scandium hafnium titanium nitride (Sc4HfTiN6) in C2 | ML-r2SCAN | energy of formation -2.12 eV/atom
PdSb6Ge2 in P-62m | ML-r2SCAN | energy of formation 0.05 eV/atom
Mg4Sb2Pt3Au in Im-3m | ML-r2SCAN | energy of formation -0.63 eV/atom
In-Cu-Au compound In3Cu5Au10 in P3m1 | ML-r2SCAN | energy of formation -0.08 eV/atom
Sr-Bi compound Sr3Bi4 in Cmcm | ML-r2SCAN | energy of formation -0.84 eV/atom
Cs2Cu2TeS in Pmmn | ML-r²SCAN+rVV10 | energy of formation -0.77 eV/atom
ZrTa2O7 in Pa-3 | ML-r2SCAN | energy of formation -3.19 eV/atom
Sr6N3H2I in P-3m1 | ML-r2SCAN | energy of formation -0.94 eV/atom